Within ML-r2SCAN+rVV10, amorphous Zr68Y21Hf11 oxynitride with 10% N (remark: a learned potential made the glass) is found to have a density of 5.90 g/cm³.